ML estimates for materials that may not exist (not calculations)

Calculations on the (1 1 0) surface of CaFe4Au8 intermetallic (space group I4/mmm) with ML-r²SCAN yield a specific surface energy of 1.12 J/m^2.
With ML-r²SCAN, we obtain for a (10-11)-oriented GePa2CO4 surface (space group R-3m) a specific surface energy of 0.65 J/m^2.